Na4TeBi2 [I41/amd] / ML-HSE06+D3 / enthalpy of formation -0.6 eV/atom
Hf2ZrN4 [Pnma], neutral nitrogen vacancy defect (VN), N-rich / ML-DFT-r2SCAN / formation energy E_f 2.4 eV
Ti4PdAu [P4/mmm] / ML-DFT-r2SCAN / modulus of rigidity 58 GPa
B2CeRu [Pnma, #62], Ce/Ru site exchange, charge: 0 / ML-DFT-r2SCAN / defect formation energy E_form of a closely spaced antisite pair 4.6 eV
TeAs6Os4Se [C2/m] / ML-r²SCAN+rVV10 / m_h 0.7 m0
melt-quenched amorphous hafnium aluminum oxynitride (Hf0.74Al0.26O0.748N0.748) / ML-DFT-r2SCAN (remark: a learned potential made the glass) / low-frequency dielectric constant 21
Ba2CoRuO6 [P63/mmc] / ML-r²SCAN+U (remark: without LO-TO splitting) / highest Γ-point phonon frequency 743 cm-1
(201) Zn15CdTe8Se8 surface [C2] / ML-DFT-r2SCAN / specific surface energy 0.4 J m-2
(102) Al8As8Se21O3 surface [P2] / ML-DFT-r2SCAN / ionization potential 5.6 eV
Ta(110) on top of fluorite-structured SrF2(110) / ML-r²SCAN+rVV10 with HSE06 band edges / electron injection barrier 2.5 eV
amorphous Hf60Ba20Sr20 oxide / ML-r²SCAN+rVV10 (remark: a learned potential made the glass) / Young's modulus E 85 GPa
a-Fe0.66Ta0.12P0.11Nb0.11 / ML-DFT-r2SCAN (remark: a learned potential made the glass) / ρ 9.1 g/cc
amorphous Hf39Ta23Fe22Ti16 oxide / ML-r²SCAN with HSE06's shift (remark: a learned potential made the glass; this method failed a lab check) / predicted Tauc bandgap E_g 4.3 eV
Ta2Pt5Zn [P4/mmm] / ML-DFT-r2SCAN / enthalpy of formation -0.7 eV/atom
Tc3N2 [R-3m], pair of N_Tc and Tc_N antisite defects, charge: 0 / ML-DFT-r2SCAN / defect formation energy E_form of a closely spaced antisite pair 7.5 eV
HfSnS3 [Pnma], nitrogen-for-sulfur substitution (NS) / ML-r²SCAN+rVV10 with HSE06 band edges (remark: further charges may be stable) / ε(0/-) − E_v 0.1 eV